Estimates, from a fitted model

Columns: ML-estimated Young's modulus [GPa]; ML-estimated bulk modulus B [GPa]; ML-estimated θ_D [kelvins]
SnGe3O4, 70 43.7 320
Ti3Si0.51Ge0.49C2, 318 172 730
BaAl2S4 (barium thioaluminate), 53 37.6 290
Co6As7 [No. 166], 189 143 380
Nb0.988Co0.052Si1.93, 355 192 690
La2Bi2N5, 128 98 290
In2Ge2MoAu, 131 102 260
NbVCr2O8, 194 118 560
CdPd0.08Zr0.92Ni2Sb2, 119 100 290
Ca1.9Tb3.1Ge4, 113 69 300
Cr3ZnCa11N14, 121 97 470
GaTi2B2, 326 170 720
CdTb2Ge2, 129 81 300
Ta0.5V0.5C, 495 310 690
NiCo2Cr, 263 190 520
Ti0.07V0.93C, 446 274 920
Ga2.17Fe0.83, 173 102 410
Nb3Yb3SrO13, 197 158 460
Pt0.0162Ti0.5238Ta0.22V0.24C, 474 271 740
Zr4GaC3, 280 168 570
SiNF, 145 69 640
Co2Te3Se8, 45.9 33.3 190
Fe0.85Pt0.15B [No. 62], 311 247 590
BaV5O4, 204 147 460
Sn0.1C0.9, 421 218 900
Hf0.7Nb0.3B2, 556 260 730
Ni0.6Cu0.4, 186 168 410
Al0.8Co3.792Cu2.528W0.88 [Pm-3m], 217 199 400
Lu3Al6Mo, 163 98 370
Nb2.5Co0.5, 159 188 310
PN (phosphorus mononitride), 138 59 530
PtTi3C2, 283 219 510